Fm-3m SrF2(111) on P42/mnm TiO2(100), fit 3 by ML-r2SCAN+rVV10 with HSE06 band edges -> valence offset (film less substrate) -2.36 eV
BaTiO₃(100) (P4mm)/Y₃GaO₆(110) (Cmc2₁) stack by ML-r2SCAN+rVV10 with HSE06 band edges -> valence offset (film less substrate) 0.11 eV
YCuS₂(100) (Pnma)/MoTe₂(0001) (P6₃/mmc) stack by ML-r2SCAN+rVV10 with HSE06 band edges -> valence offset (film less substrate) -0.91 eV
BeO(0001)A (P6₃mc)/BaTe₃(001) (P4̄2₁m) stack by ML-r2SCAN+rVV10 with HSE06 band edges -> valence offset (film less substrate) -3.45 eV
CdS(112̄0) (P6₃mc)/GeSe(001) (Pnma) stack by ML-r2SCAN+rVV10 with HSE06 band edges -> valence offset (film less substrate) -1.41 eV
PbSe(111) (Fm3̄m)/MgGeP₂(100) (I4̄2d) stack by ML-r2SCAN+rVV10 with HSE06 band edges -> valence offset (film less substrate) 0.64 eV
PbSe(100) (Fm3̄m)/AlInP₂(100) (P4̄m2) [zincblende (110)] stack by ML-r2SCAN+rVV10 with HSE06 band edges -> valence offset (film less substrate) 0.54 eV
CaS(100) (Fm3̄m)/CsF(110) (Fm3̄m) stack, coincidence cell 3 by ML-r2SCAN+rVV10 with HSE06 band edges -> valence offset (film less substrate) 3.84 eV
Bi₁₂GeO₂₀(100) (I23)/Si(100) (Fd3̄m) stack by ML-r2SCAN+rVV10 with HSE06 band edges -> valence offset (film less substrate) -2.03 eV
MoS₂(0001) (P6₃/mmc)/ScAlN₂(010) (Pmc2₁) [wurtzite (10-10)] stack by ML-r2SCAN+rVV10 with HSE06 band edges -> valence offset (film less substrate) -0.26 eV
BaSiO₃(001) (P2₁2₁2₁)/SnO₂(100) (P4₂/mnm) stack by ML-r2SCAN+rVV10 with HSE06 band edges -> valence offset (film less substrate) -0.22 eV
P-3m1 AgScSe2(10-12) on I-42d ZnSnAs2(101), fit 3 by ML-r2SCAN+rVV10 with HSE06 band edges -> valence offset (film less substrate) -0.31 eV